## NbMnSmKAsS$_{8}$(010) (Pmn2$_{1}$, #31)
ML-r²SCAN+rVV10 results
surface energy σ: 0.33 J m⁻²

## SnCF8 (P21/c), (10-1) surface
ML-r²SCAN+rVV10 results
surface energy σ: 0.15 J m⁻²

## CuRh$_{3}$V$_{2}$(010) (Cmmm, #65)
ML-r2SCAN meta-GGA results
surface energy σ: 2.33 J m⁻²

## Ni$_{9}$Sc$_{2}$Th(01-12) (R-3m, #166)
ML-r2SCAN meta-GGA results
surface energy σ: 2.01 J m⁻²

## ScAs$_{2}$Ti(100) (P4/mmm, #123)
ML-r2SCAN meta-GGA results
surface energy σ: 0.91 J m⁻²

## Ta3Mn3N (Fd-3m), (100) surface
ML-r2SCAN meta-GGA results
surface energy σ: 2.86 J m⁻²

## MnC₆P₂H₁₈Cl₄ (001) surface (No. 2)
ML-r²SCAN+rVV10 results
surface energy σ: 0.13 J m⁻²

## Ni2Zr3O8 (Cc), (021) surface
ML-r2SCAN meta-GGA results
surface energy σ: 1.20 J m⁻²